At the ML-DFT (r2SCAN) level, AgZnPSe4 (space group Pna21) shows a maximum piezoelectric energy-harvesting figure of merit (FOM) of 0.24 GPa.